# A fitted model's guesses for real and hypothetical materials (not calculations)

We ran ML-r²SCAN with hybrid band edges on amorphous La0.5Si0.5O1.5N0.17 on InGaAs2 (remark: a learned potential made the glass; this method failed a lab check) and found that its conduction band discontinuity (insulator relative to the semiconductor) is 3.36 eV. When a CaAg/InAs (110) stack is calculated with ML-r²SCAN with HSE06 band edges (remark: this method failed a lab check), the φ_Bn is -0.60 eV. When amorphous Ga25Nb7Se68 is calculated with ML-r²SCAN with HSE06's shift (remark: a learned potential made the glass; this method failed a lab check), the predicted Tauc bandgap E_g is 1.38 eV. When Sr2Mn5V5As4Pd4 (space group No. 6) is calculated with ML-DFT-r2SCAN, the formation energy is -0.53 eV/atom. We ran ML-DFT-r2SCAN on a-Zr0.55Al0.27Mg0.18O1.491N0.13 (remark: a learned potential made the glass) and found that its total dielectric constant (electronic + ionic) is 18.3. We ran ML-r²SCAN+rVV10 on a TaRu (101)/tetragonal PbTiO3 (100) junction (remark: this method failed a lab check) and found that its work of interfacial separation is 2.62 J/m^2. When amorphous Hf39Ta27Te19Si15 oxide is calculated with ML-r²SCAN with HSE06's shift (remark: a learned potential made the glass; this method failed a lab check), the predicted Tauc bandgap E_g is 4.47 eV. We ran ML-r²SCAN+U on LaWO4I (space group No. 7) and found that its predicted E_gap is 1.69 eV. We ran an ML model of a dielectric-dependent hybrid + SOC on the CaSnO3/BaHf0.5Ti0.5O3 heterojunction on a (001) Sr0.5Pb0.5Hf0.5Sn0.5O3 substrate (remark: this method failed a lab check) and found that its conduction band offset E_c(second layer) − E_c(first layer) is 0.36 eV. We ran ML-r²SCAN and PBEsol+U on Y2IrO5 (space group No. 87) and found that its static dielectric constant ε_0 is 23.3. When CsHgGaTe3 (space group C2/c) is calculated with ML-r²SCAN+rVV10, the lattice contribution to the thermal conductivity at room temperature (directional average, single isotope per element, r2SCAN + BTE) is 0.36 W/mK. When Fe77P10Ti8Zn5 metallic glass is calculated with ML-DFT-r2SCAN (remark: a learned potential made the glass; the modulus is about 15% above a fully relaxed glass's), the Young modulus is 137 GPa.